Machine-learning estimates, not calculations

Crystal; Theory; Remark; Work of separation [J/m²]
quartz-structured SiO₂(0001) covered by TiAl(101); ML-predicted r2SCAN+rVV10; this method failed a lab check: a work of adhesion's change between two substrates; 0.3